Estimates for ideal, clean interfaces

{"formula": "NdCd(100)/La3TaO7(001)", "xc": "ML-r2SCAN+rVV10", "remark": "this method failed a lab check: work of separation", "work of separation per unit area [J/m²]": 1.66}
{"formula": "I-4 Ni3P(110) on R-3m Bi(01-12)", "xc": "ML-r2SCAN+rVV10", "work of separation per unit area [J/m²]": 1.46}
{"formula": "DyH2(111)/PbSb2O6(11-20)", "xc": "ML-r2SCAN+rVV10", "remark": "this method failed a lab check: work of separation", "work of separation per unit area [J/m²]": 2.87}
{"formula": "Be(0001) bonded to SrO(110) (rock salt structure)", "xc": "ML-r2SCAN+rVV10", "remark": "this method failed a lab check: a work of adhesion's change between two substrates", "interface separation energy [J/m²]": 1.65}
{"formula": "Ni(111)/Hf3Ge2(111)", "xc": "ML-r2SCAN+rVV10", "work of separation per unit area [J/m²]": 3.82}
{"formula": "RuAl(100)/MgB2(10-11)", "xc": "ML-r2SCAN+rVV10", "work of separation per unit area [J/m²]": 5.02}
{"formula": "TaB2(10-12)/BaAg2(112)", "xc": "ML-r2SCAN+rVV10", "work of separation per unit area [J/m²]": 2.37}
{"formula": "P63/mmc ZrNi3(0001) on P42/mnm FeGa3(111)", "xc": "ML-r2SCAN+rVV10", "remark": "this method failed a lab check: work of separation", "work of separation per unit area [J/m²]": 3.21}
{"formula": "Pm-3m HoMg(100) on Pm-3m NbIr3(110)", "xc": "ML-r2SCAN+rVV10", "work of separation per unit area [J/m²]": 4.81}
{"formula": "SrF2(111)/CaMg2Bi2(0001)", "xc": "ML-r2SCAN+rVV10", "work of separation per unit area [J/m²]": 0.62}
{"formula": "Sn(110)/Na(100)", "xc": "ML-r2SCAN+rVV10", "work of separation per unit area [J/m²]": 1.13}
{"formula": "CuPd(110) on MgF2(100) (rutile structure)", "xc": "ML-r2SCAN+rVV10", "remark": "this method failed a lab check: a work of adhesion's change between two substrates", "interface separation energy [J/m²]": 0.42}